Machine-learned estimates follow: all values approximate what the named method would give, and none is a calculation or measurement. Some random noise has been added.

According to ML-predicted r2SCAN+rVV10, the work of separation after relaxation for the Rh(111)/calcite-type CaCO3(10-14) junction incorporating S at a coverage of 0.85 ML (remark: this method failed a lab check: a work of adhesion's change between two substrates) equals about 0.4 J/m².
We consider the defect in silicon made by adding a single W interstitial to a monovacancy with four Bi substituted in its first shell (remark: all defects neutral), for which the ML-predicted HSE06 interstitial trapping energy is about 0.3 eV.
For the 1NN complex of one F atom in place of a host C atom with the N-on-C substitution in C (remark: all defects neutral), the ML-predicted HSE06 pairwise binding energy is 5.2 eV.
The entry for W(110) in contact with rhombohedral perovskite-type LaAlO3(11-20) across an interface containing H at a dose of 1.4e15 cm^-2 (remark: this method failed a lab check: a work of adhesion's change between two substrates) records the ML-predicted r2SCAN+rVV10 work of adhesion (energy per area to part the interface into relaxed surfaces, leaving the impurity where the energy is lower) as 1.1 J/m².
This section concerns one In atom in place of a host Ge atom adjacent to Au on the Ge sublattice in SiGe (remark: all defects neutral), whose defect-defect binding energy in ML-predicted HSE06 is 0.4 eV.
Entry for the BeSn2V cluster in Si (Fd-3m): ML-predicted HSE06 vacancy-dopant cluster binding energy (amount by which the neutral cluster lies below all its isolated neutral parts) = 3.3 eV.
The ML-predicted HSE06 prediction for the defect-defect binding energy of the Ti-on-Ge substitution directly beside interstitial Ta in germanium (remark: all defects neutral) is about 1.3 eV.
In the ML-predicted r2SCAN+rVV10 description of an overlayer of Ga(010) on rutile-type MgF2(100) with Zr impurities at 6.3e14 cm⁻² at the buried interface (remark: this method failed a lab check: a work of adhesion's change between two substrates), the work of separation (relaxed separated slabs minus the joined interface, per unit area, with the impurity on its preferred side) is 0.47 J/m2.
In the case of an interface holding H at 0.42 monolayer coverage between Pt(111) and lithium niobate-type LiNbO3(11-20) (remark: this method failed a lab check: a work of adhesion's change between two substrates), the work of separation (relaxed, with the impurity staying on whichever surface gives the lower energy) from ML-predicted r2SCAN+rVV10 is about 0.84 J/m².
We report the ML-predicted HSE06 defect-pair binding energy (all species neutral, positive for attraction) for the H_Ge substitutional defect immediately neighbouring one Ru atom in an interstitial position in germanium as 2.4 eV.
We report the ML-predicted r2SCAN+rVV10 relaxed work of separation for W(110) in contact with TaN-ended tungsten carbide-type TaN(10-11) across an interface containing O at an areal density of 11.1 nm^-2 (remark: this method has passed no lab check, and failed one on pairs that react) as 2.06 J/m2.
